| crystal | space group | case | functional | heat of solution with respect to the pure elemental solute [eV] |
|---|---|---|---|---|
| W | Pm-3n | dilute Ru solute | ML-DFT-r2SCAN | 0.1 |